Estimated by a model fitted to DFT

{"compound": "P-4m2 CdZnTe2(100) [zincblende (110)] on Pnma BaBr2(100)", "method": "ML-estimated r2SCAN+rVV10", "W_sep [J m⁻²]": 0.3}
{"compound": "Pnma TiB(001) on P4/nmm SrHBr(001)", "method": "ML-estimated r2SCAN+rVV10", "remark": "this method failed a lab check: work of separation", "W_sep [J m⁻²]": 0.7}